1. tetragonal V-Pd-In compound VPd₃In₂ in P4/mmm, no. 123: ML-r2SCAN mean acoustic wave velocity 2.36 km/s
2. orthorhombic Ba₇PtNb₁₆O₄₈ (barium platinum niobium oxide) in Fmm2, no. 42: ML-r2SCANh density 5.61 g/cc